Learned estimates of DFT results for possibly hypothetical materials (not simulated directly):

RbTmS₂ in R3̄m / ML-r2SCAN and r2SCAN+rVV10 / static dielectric constant κ 10.7
CsMg2YO4 in I-42m / ML-r²SCAN / static dielectric constant κ 9.5